AgPN<sub>2</sub> (space group I-42d, tetragonal) by ML-r2SCAN -> largest longitudinal g 10 mV m/N
PdTeSnO6 (space group P42nm) by ML-r2SCAN and PBEsol+U -> largest longitudinal g 5 mV m/N
PbGe<sub>3</sub>Se<sub>4</sub> (space group Pmc2<sub>1</sub>, orthorhombic) by ML-r2SCAN+rVV10 and r2SCAN -> largest longitudinal g 70 mV m/N
ZnAl4ZrN6 (space group Cm) by ML-r2SCAN -> largest longitudinal g 55 mV m/N
BaAlSiH (space group P3m1, trigonal) by ML-r2SCAN -> largest longitudinal g 33 mV m/N
Ca6Sc4Cd2Ga4Se15O5 (space group C2) by ML-r2SCAN -> largest longitudinal g 28 mV m/N
K<sub>5</sub>MgPaZn<sub>2</sub>Se<sub>7</sub>S (space group Cmc2<sub>1</sub>, orthorhombic) by ML-r2SCAN+rVV10 and r2SCAN -> largest longitudinal g 60 mV m/N
BaRaPdO<sub>3</sub> (space group Imm2, orthorhombic) by ML-r2SCAN -> largest longitudinal g 24 mV m/N
BaAlSiN<sub>3</sub> (space group P2<sub>1</sub>, monoclinic) by ML-r2SCAN -> largest longitudinal g 22 mV m/N
SrLaPbSnO<sub>6</sub> (space group P1, triclinic) by ML-r2SCAN+U and HSE06 -> largest longitudinal g 19 mV m/N
CdGa<sub>2</sub>Cu<sub>2</sub>GeS<sub>6</sub> (space group I-42m, tetragonal) by ML-r2SCAN -> largest longitudinal g 25 mV m/N
CaAlSi5O2N7 (space group P1) by ML-r2SCAN -> largest longitudinal g 108 mV m/N
Sr3Al3Ge2SbO14 (space group P321) by ML-r2SCAN -> largest longitudinal g 49 mV m/N
ordered Sr<sub>1.75</sub>Ca<sub>0.25</sub>MgSi<sub>2</sub>O<sub>7</sub> (space group P-4, tetragonal) by ML-r2SCAN -> largest longitudinal g 13 mV m/N
LaGaTe<sub>3</sub> (space group Pmn2<sub>1</sub>, orthorhombic) by ML-r2SCAN+rVV10 and r2SCAN -> largest longitudinal g 37 mV m/N
ordered RuSe<sub>0.5</sub>S<sub>1.5</sub> (space group P2<sub>1</sub>, monoclinic) by ML-r2SCAN+rVV10 and r2SCAN -> largest longitudinal g 1 mV m/N
NdPdSb (space group F-43m, cubic) by ML-r2SCAN+rVV10 and r2SCAN -> largest longitudinal g 26 mV m/N
BaAs (space group F-43m, cubic) by ML-r2SCAN -> largest longitudinal g 58 mV m/N
Li<sub>3</sub>TaO<sub>4</sub> (lithium orthotantalate) (space group Pmn2<sub>1</sub>, orthorhombic) by ML-r2SCAN -> largest longitudinal g 334 mV m/N
Sr<sub>4</sub>OBr<sub>6</sub> (space group P6<sub>3</sub>mc, hexagonal) by ML-r2SCAN+rVV10 and r2SCAN -> largest longitudinal g 55 mV m/N
ordered GeTe<sub>0.75</sub>S<sub>0.25</sub> (space group R3m, rhombohedral) by ML-r2SCAN+rVV10 and r2SCAN -> largest longitudinal g 140 mV m/N
TlP (space group P63mc) by ML-r2SCAN -> largest longitudinal g 13 mV m/N
ZnInAlTeS<sub>3</sub> (space group P1, triclinic) by ML-r2SCAN+rVV10 and r2SCAN -> largest longitudinal g 62 mV m/N
wurtzite-stannite Cu<sub>2</sub>HgSiS<sub>4</sub> by ML-r2SCAN -> largest longitudinal g 43 mV m/N